{"compound": "orthorhombic CoCuRu", "space_group": "Pnma", "method": "ML-r2SCAN", "largest spin moment within a sphere [μB]": 1.7}